formula, symmetry, theory, total magnetic moment per atom [μB/atom]
TcNa₃H₈, "I4̄2m, No. 121", ML-DFT (r2SCAN), 0.000